# Neural-network predictions for possibly hypothetical materials

LaRhTeO6 (I41/amd) was studied in ML-r²SCAN, where its electron effective mass equals 1.8 electron masses.
Within ML-r²SCAN, Tm11Nb3O24 (P1) is found to have an electron effective mass of 10 electron masses.
Within ML-r2SCAN+rVV10, Hf3I4F2 (P3m1) is found to have an electron effective mass of 0.8 electron masses.
Within ML-r2SCAN+U, Sr₂YMoO₆ (I4/mmm) is found to have an electron effective mass of 0.9 electron masses.
Within ML-r2SCAN+U, Ca3Ni(OH)6I2 (R-3m) is found to have an electron effective mass of 6 electron masses.
Within ML-r²SCAN, BiOAt (P4/nmm) is found to have an electron effective mass of 0.23 electron masses.
KRb₂Sc₃CCl₈ (Fm3̄m) was studied in ML-r2SCAN+rVV10, where its electron effective mass equals 1.6 electron masses.
Within ML-r²SCAN, PrErS₃ (P2₁/m) is found to have an electron effective mass of 0.5 electron masses.
CsYMnO₃ (P1̄) was studied in ML-r2SCAN+U, where its electron effective mass equals 0.6 electron masses.
NaHF2 (I4/mcm) was studied in ML-r²SCAN, where its electron effective mass equals 0.6 electron masses.
Within ML-r2SCAN+rVV10, C18H20MnN4O8 (Cm) is found to have an electron effective mass of 6 electron masses.
Rb₄CrF₇ (F4̄3m) was studied in ML-r2SCAN+U, where its electron effective mass equals 5 electron masses.
Within ML-r²SCAN, Na₃GaB₄O₉ (P2₁/m) is found to have an electron effective mass of 0.6 electron masses.
Within ML-r²SCAN, Rb₃Bi(AsO₄)₂ (P3̄m1) is found to have an electron effective mass of 0.5 electron masses.
Within ML-r2SCAN, without spin-orbit coupling, over all directions, HfZr₂N₄ (I4̄2d) is found to have an electron effective mass of 0.5 electron masses.
Within ML-r²SCAN, CePrCdPdF₁₀ (P312) is found to have an electron effective mass of 20 electron masses.
ordered K₀.₆₂₅Li₀.₃₇₅Br (R3̄m) was studied in ML-r2SCAN+rVV10, where its electron effective mass equals 0.4 electron masses.
Within ML-r2SCAN+rVV10, Rb₃OF (P4/mbm) is found to have an electron effective mass of 0.4 electron masses.
Within ML-r2SCAN+U+rVV10, InCrVF₆ (P312) is found to have an electron effective mass of 4 electron masses.
Within ML-r²SCAN, Ge₂IrSi₂₁O₄₈ (C2) is found to have an electron effective mass of 24 electron masses.
Na₈ReCSe₅N₅ (P2₁/c) was studied in ML-r²SCAN, where its electron effective mass equals 4 electron masses.
RbNa₆NpFe₃PbCl₁₈ (P2₁/c) was studied in ML-r2SCAN+U+rVV10, where its electron effective mass equals 30 electron masses.
HoMn₂O₅ (Pbam) was studied in ML-r2SCAN+U, where its electron effective mass equals 5 electron masses.
Y₃CrSe₆ (Pnnm) was studied in ML-r²SCAN, where its electron effective mass equals 0.5 electron masses.